# Learned estimates of DFT results for materials that may not exist (not simulated directly)

With ML-r2SCAN, we obtain for Al2AsP in P3m1 a mean linear thermal expansion at 300 K of 4 ppm/K.
Calculations on monolayer MoSe2 on NiSi2(111) with ML-r2SCAN+rVV10 yield a unrelaxed work of separation of 0.4 J/m².